Estimates for ideal, clean interfaces

compound  theory  remark  W_sep [J/m^2]
TaSe3(001) grown on SiO2(100) [P41212]  ML-r2SCAN+rVV10  this method failed a lab check: work of separation  1.15
Cmcm ScGe2(010) on R-3m LaCuO2(01-12)  ML-r2SCAN+rVV10  this method failed a lab check: work of separation  1.68
InSe(0001) [P63/mmc] grown on trigonal Pr2O3(01-11)  ML-r2SCAN+rVV10  -  0.46
Ga2Se3(010) grown on Sr2GeSe4(100)  ML-r2SCAN+rVV10  -  0.9